Estimated by a model fitted to DFT

## zinc-blende GaSb (F-43m), complex of the W-on-Ga substitution and the As_Ga substitutional defect at nearest-neighbour separation
estimated HSE06 results
neutral-state association energy: 0.25 eV